{"compound": "SiO2-B2O3-Al2O3-ZrO2 glass (23.2 mol% B2O3, 17.6 mol% Al2O3 and 8.5 mol% ZrO2, balance SiO2)", "method": "ML-r2SCAN+rVV10", "remark": "a learned potential made the glass", "formation energy [eV/atom]": -2.91}
{"compound": "In2O3-Y2O3-ZnO glass (34.2 mol% Y2O3 and 24.6 mol% ZnO, balance In2O3)", "method": "ML-r2SCAN+rVV10", "remark": "a learned potential made the glass", "formation energy [eV/atom]": -2.56}
{"compound": "amorphous Ta68B12Sc20", "method": "ML-DFT (r2SCAN)", "remark": "a learned potential made the glass", "formation energy [eV/atom]": 0.06}
{"compound": "Zr0.59Al0.41O1.44N0.23 glass", "method": "ML-r2SCAN+rVV10", "remark": "a learned potential made the glass", "formation energy [eV/atom]": -3.19}